Machine-learning estimates, not calculations

Calculations on the Mo-H pair (Mo_Si–H_i) in 4H-CSi with ML-predicted HSE06 hybrid DFT yield an association energy ((Mo_Si–H_i) (q = +1) from Mo_Si (q = 0) + H_i (q = +1), isolated defects minus complex) of 1.08 eV.